Task: estimate the ML-DFT-r2SCAN result for the (103) face of SrHgSiS$_4$ (Pnn2).
Answer: surface energy 0.36 J/m2

Task: estimate the ML-r2SCAN with HSE06 band edges result for substitutional Pt on the Mg site (Pt$_\text{Mg}$) in ordered MgSn$_{0.5}$Ge$_{0.5}$N$_2$ (Pmn2$_1$) (remark: further charges may be stable).
Answer: ε(-/0) − E$_v$ 2.30 eV